{"compound": "MgNa4O6W", "space_group": "C2, no. 5", "method": "ML-DFT-HSE06", "estimated band gap [eV]": 5.0}
{"compound": "non-crystalline 69.5SiO2–23.5ZnO–7Al2O3 (mol%)", "method": "ML-r2SCAN+rVV10", "remark": "a learned potential made the glass", "Young's modulus [GPa]": 68}
{"compound": "Ge3Mo5", "space_group": "I4/mcm, no. 140", "method": "ML-DFT-r2SCAN", "mean linear thermal expansion at 300 K [ppm/K]": 8}
{"compound": "BaPt3As2", "space_group": "Cmmm", "system": "(010) surface", "method": "ML-r2SCAN+rVV10", "surface energy [J/m²]": 0.8}
{"compound": "HfPF", "space_group": "R-3m", "method": "ML-DFT-r2SCAN", "electron effective mass [electron masses]": 0.4}
{"compound": "LaInAlN3", "space_group": "Cc", "method": "ML-DFT-r2SCAN", "static dielectric constant": 18}
{"compound": "ZnTe (110) covered by Mo8P5", "method": "ML-DFT-r2SCAN", "interface energy [J/m²]": 1.3}
{"compound": "DyNa2O6Re", "space_group": "P21/c, no. 14", "method": "ML-DFT-r2SCAN", "formation energy [eV per atom]": -2.4}
{"compound": "RbTe20Y7", "space_group": "Cmcm, no. 63", "method": "ML-r2SCAN, quasi-harmonic to first order", "mean linear thermal expansion at 300 K by r2SCAN [10⁻⁶/K]": 18}
{"compound": "Np2O9Rb3Sr", "space_group": "P3m1, no. 156", "method": "ML-r2SCAN+U and HSE06", "static dielectric constant": 12}
{"compound": "La2O6U", "space_group": "C2/c, no. 15", "method": "ML-r2SCAN and r2SCAN+rVV10", "electronic permittivity": 4.7}
{"compound": "TbHg (100) (Pm-3m)/IrSb3 (110) (Im-3) Schottky contact", "method": "ML-r2SCAN+rVV10 with HSE06 band edges", "remark": "this method failed a lab check; 4f levels left out", "electron barrier [eV]": 0.8}
{"compound": "Mg5O24Sr4V6", "space_group": "I4122, no. 98", "method": "ML-DFT-HSE06", "estimated band gap [eV]": 4.9}
{"compound": "Pd3B (110) (Pnma)/VIr3 (111) (Pm-3m)", "method": "ML-r2SCAN+rVV10", "remark": "this method failed a lab check", "work of separation [J/m²]": 3.9}
{"compound": "Al (110) (Fm-3m)/LaCu2 (0001) (P6/mmm), fit 3", "method": "ML-r2SCAN+rVV10", "remark": "this method failed a lab check", "work of separation [J/m²]": 2.8}
{"compound": "FRb3Se", "space_group": "C2/m, no. 12", "method": "ML-DFT-r2SCAN", "estimated band gap [eV]": 2.3}